Machine-learning estimates, not calculations

Formula; Functional; Remark; Work of separation [J/m^2]
I4/mmm TaNi2(110) on Im-3m Nb(110); estimated r²SCAN+rVV10; -; 4.49
β-TeO3(0001) covered by GaSe(0001) [P6_3/mmc]; estimated r²SCAN+rVV10; -; 0.61
orthorhombic AuSn4(010) covered by tetragonal TaRu(101); estimated r²SCAN+rVV10; -; 2.59
P-6m2 WC(10-10) on Pna21 BiInO3(010); estimated r²SCAN+rVV10; this method failed a lab check: work of separation; 1.72
tetragonal Bi2O2Te(103) covered by P-Ti3AlC(100); estimated r²SCAN+rVV10; this method failed a lab check: work of separation; 2.52
P2/c ScNbO4(010) on P-3m1 CaMg2N2(10-11); estimated r²SCAN+rVV10; -; 1.16
cubic CoGa(110) covered by orthorhombic ZrTe5(010); estimated r²SCAN+rVV10; -; 0.92
Pm-3m ScAl3(100) on C2/m CoGe(001); estimated r²SCAN+rVV10; -; 3.89
hexagonal LaSeF(10-10) covered by rhombohedral double perovskite Ba2BiSbO6(01-12); estimated r²SCAN+rVV10; -; 0.8
body-centered cubic Li(110) covered by cubic YZn(111); estimated r²SCAN+rVV10; -; 1.57
β-BaCu4S3(010) covered by tetragonal BiOBr(001); estimated r²SCAN+rVV10; -; 0.42
cubic SrO(100) covered by cubic BeSe(100); estimated r²SCAN+rVV10; -; 1.73